Learned estimates of DFT results for materials that may not exist (not calculations).

Within ML-HSE06+SOC, the Al0.1875Ga0.8125As0.4375P0.5625/Sn0.09375Si0.90625 heterojunction on a (110) GaAs substrate (remark: this method failed a lab check) is found to have a valence band offset of Al0.1875Ga0.8125As0.4375P0.5625 with respect to Si0.90625Sn0.09375 of -0.34 eV.
Within ML-HSE06+SOC, the Ga0.25In0.75As/Al0.25In0.75P heterojunction on a (001) InAs substrate (remark: this method failed a lab check) is found to have a valence band offset of In0.75Ga0.25As with respect to In0.75Al0.25P of 0.33 eV.
the Ga0.5625In0.4375As/Al0.5Ga0.5As0.25Sb0.75 heterojunction on a (001) InP substrate was studied in ML-HSE06+SOC (remark: this method failed a lab check), where its valence band offset of In0.4375Ga0.5625As with respect to Al0.5Ga0.5As0.25Sb0.75 equals -0.42 eV.
Within ML-HSE06+SOC, the GaP/Ga0.5Al0.5As heterojunction on a (001) GaP substrate (remark: this method failed a lab check) is found to have a valence band offset of GaP with respect to Al0.5Ga0.5As of -0.42 eV.
the MgTe0.125S0.875/AlSb0.1875As0.8125 heterojunction on a (001) InP substrate was studied in ML-HSE06+SOC (remark: this method failed a lab check), where its valence band offset of MgS0.875Te0.125 with respect to AlAs0.8125Sb0.1875 equals -1.51 eV.
Within ML-HSE06+SOC, the GaSb0.125As0.875/AlP0.9375As0.0625 heterojunction on a (110) GaAs substrate (remark: this method failed a lab check) is found to have a valence band offset of GaAs0.875Sb0.125 with respect to AlAs0.0625P0.9375 of 1.13 eV.
Within ML-HSE06+SOC, the Mg0.9375Hg0.0625Se/InP0.5As0.5 heterojunction on a (110) ZnTe substrate (remark: this method failed a lab check) is found to have a valence band offset of Hg0.0625Mg0.9375Se with respect to InAs0.5P0.5 of -1.38 eV.
Within ML-HSE06+SOC, the Al0.875In0.125P/Ga0.6875In0.3125P heterojunction on a (110) Si substrate (remark: this method failed a lab check) is found to have a valence band offset of In0.125Al0.875P with respect to In0.3125Ga0.6875P of -0.56 eV.